| Crystal | Symmetry | System | Method | Remark | Result |
|---|---|---|---|---|---|
| cubic ordered Ga0.875Al0.125P | F-43m, no. 216 | neutral aluminum monovacancy (V_Al), Al-rich | ML-DFT-r2SCAN | - | formation energy 5.31 eV |
| tetragonal Ni2CuFe intermetallic | I4/mmm, no. 139 | - | ML-DFT-r2SCAN | - | resistivity at 300 K 2.95 μΩ cm |
| Ca4SiN | Cmcm | (001) surface | ML-DFT-r2SCAN | - | surface energy 0.68 J/m2 |
| Sc2Zr8O19 | P-4m2 | Fe on Sc's site | ML-r2SCAN+rVV10 with HSE06 band edges | further charges may be stable | transition level above valence band (0/-1) 2.87 eV |
| P63cm GdInO3(10-10) on Fm-3m RbI(100) | - | - | ML-r2SCAN+rVV10 | this method failed a lab check | work of separation 0.52 J/m² |
| MgS0.375Se0.625/Cd0.875Mg0.125S on GaAs(001) | - | - | ML-HSE06 + spin-orbit coupling | this method failed a lab check | hole barrier from the first layer into the second -0.22 eV |
| rhombohedral BaBiO3 (barium bismuth oxide) | R-3, no. 148 | substitutional carbon impurity at the oxygen site (C_O), under the most favorable growth conditions for the defect | ML-r2SCAN with HSE06 band edges | further charges may be stable | formation energy with Fermi level in mid gap 7.21 eV |
| monoclinic Sr2Y2Se5 (strontium yttrium selenide) | Cm, no. 8 | - | ML-GW (G0W0 from HSE06) | - | predicted band gap 3.25 eV |